These calculated values have been blurred a little, so none is exact.

The short answer is that the approximate HSE06 + spin-orbit coupling hole barrier from the first layer into the second for the InAlSb (62.5% In)/In₀.₉₃₇₅Al₀.₀₆₂₅As₀.₁₈₇₅Sb₀.₈₁₂₅ interface, (001) orientation, at the in-plane lattice constant of InSb (remark: a layer has next to no gap) is about 0.0 eV.
The predicted hole barrier from the first layer into the second for the GaAs₀.₄₃₇₅P₀.₅Sb₀.₀₆₂₅/AlGaAs (81.25% Al) interface, (001) orientation, at the in-plane lattice constant of GaAs, using approximate HSE06 + spin-orbit coupling, is 0.22 eV.
We consider the AlAsSb (62.5% Sb)/GaSb interface, (001) orientation, at the in-plane lattice constant of InAs, for which the approximate HSE06 + spin-orbit coupling hole barrier from the first layer into the second is about -0.38 eV.
Here the hole barrier from the first layer into the second for the Al₀.₃₇₅Ga₀.₆₂₅As₀.₉₃₇₅P₀.₀₆₂₅/AlAs interface, (001) orientation, at the in-plane lattice constant of GaAs is given by approximate HSE06 + spin-orbit coupling as about 0.46 eV.
Entry for Sr0.5Ca0.5SnO3/Sr0.5Pb0.5ZrO3 on LaScO3(001): approximate dielectric-dependent hybrid + spin-orbit coupling hole barrier from the first layer into the second = -1.37 eV.
Note on AlAs0.4375Sb0.5625/MgSe0.875Te0.125 on InP(110): hole barrier from the first layer into the second with approximate HSE06 + spin-orbit coupling is about 1.97 eV.
For the hole barrier from the first layer into the second for the CaZrO₃/LaAl₀.₂₅Sc₀.₇₅O₃ interface, (001) orientation, at the in-plane lattice constant of BaTiO₃, the approximate dielectric-dependent hybrid + spin-orbit coupling value is -0.55 eV.
The approximate HSE06 + spin-orbit coupling value of the hole barrier from the first layer into the second for the Al₀.₆₈₇₅Ga₀.₃₁₂₅As₀.₁₈₇₅P₀.₈₁₂₅/GaP interface, (001) orientation, at the in-plane lattice constant of In₀.₀₆₂₅Ga₀.₉₃₇₅P is about -0.33 eV.
For the In₀.₄₃₇₅Al₀.₁₈₇₅Ga₀.₃₇₅As/InAlAs (25% In) interface, (001) orientation, at the in-plane lattice constant of GaP₀.₃₇₅Sb₀.₆₂₅, the approximate HSE06 + spin-orbit coupling hole barrier from the first layer into the second is about 0.3 eV.
Modelling the ZnSSe (93.75% Se)/ZnSTe (37.5% Te) interface, (001) orientation, at the in-plane lattice constant of ZnS₀.₆₂₅Te₀.₃₇₅ with approximate HSE06 + spin-orbit coupling, one finds that the hole barrier from the first layer into the second is about -0.4 eV.
Within approximate HSE06 + spin-orbit coupling, the hole barrier from the first layer into the second for the SiGe (53.125% Ge)/SiGe (12.5% Ge) interface, (110) orientation, at the in-plane lattice constant of Si comes to 0.78 eV.
For the hole barrier from the first layer into the second for the InAsSb (43.75% Sb)/In₀.₆₂₅Al₀.₂₅Ga₀.₁₂₅Sb interface, (001) orientation, at the in-plane lattice constant of InAs₀.₅₆₂₅Sb₀.₄₃₇₅ (remark: a layer has next to no gap), the approximate HSE06 + spin-orbit coupling value is 0.00 eV.
Estimated hole barrier from the first layer into the second for the β-(Al₀.₁₂₅Ga₀.₈₇₅)₂O₃/β-Ga₂O₃ interface, (001) orientation, at the in-plane lattice constant of β-Al₀.₂₅In₀.₂₅Ga₁.₅O₃ (remark: this method failed a lab check: barrier for holes) (approximate dielectric-dependent hybrid + spin-orbit coupling): 0.01 eV.
Note on the GaAsSb (68.75% Sb)/InAlAs (37.5% In) interface, (001) orientation, at the in-plane lattice constant of InP: hole barrier from the first layer into the second with approximate HSE06 + spin-orbit coupling is 0.98 eV.
When the InAsP (81.25% P)/InAsP (37.5% P) interface, (001) orientation, at the in-plane lattice constant of InAs₀.₃₁₂₅P₀.₆₈₇₅ is treated with approximate HSE06 + spin-orbit coupling, the hole barrier from the first layer into the second is about -0.26 eV.
